Ca<sub>6</sub>V<sub>5</sub>Al [Immm, #71]
functional: ML-r2SCAN
unscreened Drude ħω_p: 1.9 eV

Cr<sub>2</sub>BiF<sub>8</sub> [Imm2, #44]
functional: ML-r2SCAN
lattice vibrational free energy at 100 K: 49 meV/atom

Sn<sub>3</sub>(AsO<sub>4</sub>)F<sub>3</sub> [R3, #146]
functional: ML-r2SCAN shifted to the HSE06 gap
static refractive index n(0): 1.9

Pm-3m KMgF3(100) on R3m GeTe(11-20)
functional: ML-r2SCAN+rVV10
interfacial dipole: 0.1 eV